# Output of a DFT surrogate (not simulated directly)

crystal	space group	system	method	heat of solution from its element [eV]
Pt	P6/mmm	single silver impurity atom	ML-r2SCAN meta-GGA	0.12
alpha-Cr	-	single nickel impurity atom	ML-r2SCAN meta-GGA	0.53